| crystal | space group | theory | ionization potential (IP) [eV] |
|---|---|---|---|
| (0001) LiLuAl4C4 surface | P-3m1, trigonal | ML-DFT-r2SCAN | 2.51 |